A fitted model's guesses for real and hypothetical materials:

crystal  symmetry  case  theory  remark  result
germanium(110) covered by potassium  -  -  ML-r2SCAN meta-GGA  -  interfacial energy γ 0.2 J/m^2
monoclinic Mn3W2In6Si13O36  Cm  -  ML-HSE06 hybrid DFT  -  predicted VBM–CBM gap 1.9 eV
rhombohedral MoSiC  R-3m  -  ML-r2SCAN meta-GGA  -  modulus of elasticity in shear 155 GPa
orthorhombic LaAlO3  Cmcm  -  ML-r2SCAN meta-GGA  -  ε(0) 13
orthorhombic Ti3TlN(130) surface  Cmcm  -  ML-r2SCAN meta-GGA  -  work function Φ 4.0 eV
monolayer arsenene/vanadium ditelluride  -  -  ML-r²SCAN+rVV10 with HSE06 band edges  this method failed a lab check  E_c − E_F at the interface 1.2 eV
cubic AgMgPd2  Fm-3m  -  ML-r2SCAN meta-GGA  -  bulk modulus B_0 125 GPa
CaPd6Au2  P42/mnm  (201) surface  ML-r2SCAN meta-GGA  -  work function Φ 4.5 eV
monoclinic Sc4Ti2C5  C2/m  paired Ti-on-C and C-on-Ti antisites, charge: 0  ML-r2SCAN meta-GGA  -  antisite pair formation energy (nearby sites) 5.4 eV
gallium(010) in contact with spinel-type zinc gallate (001)  -  -  ML-r²SCAN+rVV10 with HSE06 band edges  -  E_c − E_F at the interface 0.7 eV
rhombohedral Bi  R-3m  Cu at infinite dilution  ML-r²SCAN+rVV10  -  enthalpy of dissolution of the solute from its elemental form 1.6 eV
trigonal GeSn2Se6(0001) surface  P-31m  -  ML-r2SCAN meta-GGA  -  ionization potential (IP) 6.2 eV